Neural-network predictions for known or invented materials

Crystal	Symmetry	Functional	Result
hexagonal cadmium selenide (10-10)/strontium hydride bromide (001) junction	-	ML-r2SCAN+rVV10	interfacial dipole energy 0.10 eV
Tl(SH)2Br	No. 11	ML-r2SCAN with spin–orbit coupling	spin-splitting strength α in the conduction band 0.0000 eV Å
SrCo2O3	No. 43	ML-r2SCANh	highest magnetic moment on any atom 2.40 Bohr magnetons
Zr7MnBi4Pd36	No. 82	ML-DFT (r2SCAN)	C11 224 GPa